The numbers that follow are not calculations or measurements: all are machine-learned estimates of what the specified method would give. Some random noise has been added.

Method: estimated r2SCAN meta-GGA; property: relaxed work of separation (cost per unit area of detaching the film, with the impurity on the more favourable face); structure: titanium aluminide (101) deposited over a sheet density of 1.3e15 B atoms per cm² on calcium zirconate (001) (remark: not checked against measurements); value: 1.5 J m-2.
Estimated r2SCAN+rVV10 | copper(111)/Ti-terminated titanium diboride (0001) with 2.8e14 F atoms per square centimetre between film and substrate (remark: this method has passed no lab check, and failed one on pairs that react) | impurity-modified work of separation | 2.9 J m-2
Estimated r2SCAN meta-GGA | an interface between amorphous Hf$_{0.9}$Si$_{0.1}$O$_{1.45}$N$_{0.36}$ and SiGe(001) containing the N_i defect (remark: an idealized interface; a learned potential made the glass) | interface segregation energy (lowest-energy interface site minus semiconductor bulk site) | -1.67 eV
With the estimated HSE06 hybrid DFT functional, the complex binding energy (energy cost of separating the pair) for neutral pair from neutral constituents for the fluorine-fluorine pair (F_i–F_i) in zinc-blende indium phosphide works out to 0.8 eV.
In the estimated HSE06 hybrid DFT description of a defect pair of an interstitial Mo atom and an interstitial Ru atom (Mo_{i}–Ru_{i}) in ceria (CeO2), the complex binding energy for neutral pair from neutral constituents (positive if bound) is 0.51 eV.
Here the binding energy (positive if bound) for neutral pair from neutral constituents for the (Cd_Si–Sr_Ge) defect complex in zinc-blende SiGe (modeled as an ordered alloy) is given by estimated HSE06 hybrid DFT as about 1.54 eV.
Estimated HSE06 hybrid DFT predicts the association energy for neutral pair from neutral constituents (energy cost of separating the pair) for Te on O's site next to interstitial Ta in rutile SnO2 (P42/mnm) to be about 0.2 eV.
If estimated HSE06 hybrid DFT is used for Cr on Ti's site next to interstitial Sc in rutile TiO2 (P42/mnm), the resulting binding energy (positive if they attract) (between neutral defects) is about 2.6 eV.
Q: What is the estimated r2SCAN meta-GGA dopant segregation energy (best interface site relative to the semiconductor interior, negative if the interface is preferred) for S substituting for Si at the amorphous La$_{0.8}$Si$_{0.2}$O$_{1.6}$/silicon(001) interface (remark: an idealized interface; a learned potential made the glass)? A: -1.87 eV.
Estimated HSE06 hybrid DFT | W on Ga's site next to interstitial Mn in wurtzite GaN (P63mc) | complex binding energy for neutral defects (isolated defects minus complex) | about 1.4 eV
Note on the Ta_In–Cu_Ga pair in CuAu-I ordered In0.5Ga0.5As (alloy with ordered site occupancy): binding energy (neutral defects, positive = bound) with estimated HSE06 hybrid DFT is about 1.18 eV.
Within estimated r2SCAN meta-GGA, the energy of segregation (dopant at the optimal interface site minus dopant in the semiconductor) for substitutional Zn placed at the yttrium-on-SiGe(001) interface (remark: an idealized interface) comes to about -1.3 eV.
We consider the Na_i defect held at a cluster of two Zn substituted next to a vacancy in diamond cubic Si (Fd-3m) (remark: all defects neutral), for which the estimated HSE06 hybrid DFT interstitial-to-cluster binding energy is 3.0 eV.
In estimated HSE06 hybrid DFT, the pair binding energy (isolated defects minus complex) for neutral pair from neutral constituents associated with sulfur incorporated on the oxygen sublattice adjacent to tantalum in an interstitial position in rutile titanium dioxide (P42/mnm) is 0.3 eV.
Note that the estimated HSE06 hybrid DFT binding energy (positive if they attract) (between neutral defects) for a Ti–Au defect pair (Ti_Mg–Au_i) in Mg1 O1 is 4.2 eV.
For a substitutional In atom at the buried interface of hafnium nitride-covered silicon(110) (remark: an idealized interface), the best-site segregation energy (interface minus semiconductor interior) expected from estimated r2SCAN meta-GGA is about -1.41 eV.
